Estimates for ideal, clean interfaces

Compound & Functional & Remark & Result \\
\hline
rhombohedral Al2O3(11-23)/chalcopyrite CaGeN2(110) junction & ML-estimated r²SCAN+rVV10 & - & work per unit area to separate the interface into two free surfaces 2 J m⁻² \\
CsCl-type TiRe(110)/α-Tl(10-11) junction & ML-estimated r²SCAN+rVV10 & - & work per unit area to separate the interface into two free surfaces 2.3 J m⁻² \\
P6/mmm LaGa2(10-12) on Pm-3m AuZn(110) & ML-estimated r²SCAN+rVV10 & - & work per unit area to separate the interface into two free surfaces 2.3 J m⁻² \\
cubic Sr3SnO(100)/orthorhombic MgSiN2(010) junction & ML-estimated r²SCAN+rVV10 & this method failed a lab check: work of separation & work per unit area to separate the interface into two free surfaces 1.9 J m⁻² \\
tetragonal PdHg(110)/tetragonal FeGa3(111) junction & ML-estimated r²SCAN+rVV10 & this method failed a lab check: work of separation & work per unit area to separate the interface into two free surfaces 2.2 J m⁻² \\
rhombohedral RbTbSe2(10-14)/orthorhombic Ag2GeO3(011) junction & ML-estimated r²SCAN+rVV10 & - & work per unit area to separate the interface into two free surfaces 1.2 J m⁻² \\
tetragonal Pt2Si(101)/hexagonal Pt2Ge(10-10) junction & ML-estimated r²SCAN+rVV10 & - & work per unit area to separate the interface into two free surfaces 3 J m⁻² \\
rhombohedral Ni3C(01-12)/cubic PbTe(110) junction & ML-estimated r²SCAN+rVV10 & this method failed a lab check: work of separation & work per unit area to separate the interface into two free surfaces 2 J m⁻² \\
I-42d CuInSe2(101) on P63/mmc MnTe(0001) & ML-estimated r²SCAN+rVV10 & - & work per unit area to separate the interface into two free surfaces 0.5 J m⁻² \\
CoAl(110) coating on rock salt-type MgO(110) & ML-estimated r²SCAN+rVV10 & this method failed a lab check: a work of adhesion's change between two substrates & reversible work per unit area to separate the interface into two free surfaces 2.1 J m⁻² \\
α-Tl(0001)/tetragonal TiAl(101) junction & ML-estimated r²SCAN+rVV10 & - & work per unit area to separate the interface into two free surfaces 1.7 J m⁻² \\
tetragonal MgF2(100)/cubic KMgF3(100) junction & ML-estimated r²SCAN+rVV10 & - & work per unit area to separate the interface into two free surfaces 0.5 J m⁻² \\